Machine-learning estimates, not calculations

{"formula": "orthorhombic RuB2(100)/tetragonal NbPd3(101)", "xc": "ML-predicted r2SCAN+rVV10", "work per unit area to separate the interface into two free surfaces [J/m^2]": 4.97}
{"formula": "A15 Nb3Au(110)/Fe2P-type Pd2Si(10-10)", "xc": "ML-predicted r2SCAN+rVV10", "work per unit area to separate the interface into two free surfaces [J/m^2]": 4.15}
{"formula": "Pm-3n V3Ge(110) on Pm-3m BaSnO3(110)", "xc": "ML-predicted r2SCAN+rVV10", "remark": "this method failed a lab check: work of separation", "work per unit area to separate the interface into two free surfaces [J/m^2]": 3.84}
{"formula": "V(110)–thortveitite-structured Y2Si2O7(111) interface", "xc": "ML-predicted r2SCAN+rVV10", "remark": "this method failed a lab check: a work of adhesion's change between two substrates", "reversible work per unit area to separate the interface into two free surfaces [J/m^2]": 1.81}